Learned estimates of DFT results (not simulated directly):

With ML-r²SCAN+rVV10, we obtain for a film of Cu(001) on CeO₂(110) (fluorite type) (remark: this method failed a lab check) an interfacial work of separation of 1.40 J/m2. Calculations on Cmc21 ZrGeTe4(010) on Pnma GdGaO3(100) with ML-r²SCAN+rVV10 with HSE06 band edges (remark: 4f levels left out) yield a ΔEv (ZrGeTe₄ relative to GdGaO₃) of 3.07 eV.